Machine-learning estimates for real and hypothetical materials (not calculations):

ML-r²SCAN+U run on monoclinic K4Ba7SrPu4O24 in C2/m finished: net magnetization = 0.041 T
ML-r²SCAN+rVV10 with HSE06 band edges run on ThS3 in Cmcm, F on S's site, in the growth that favours it most (remark: further charges may be stable) finished: energy of formation for net charge +1 with the electron chemical potential at the VBM = 0.24 eV
ML-r2SCAN meta-GGA run on trigonal NbTi3N2 in P-3m1 finished: universal anisotropy factor AU = 1.41
ML-HSE06 hybrid DFT run on triclinic Na6HfZr2N6 in P-1 finished: estimated band gap in the presence of spin-orbit coupling = 2.46 eV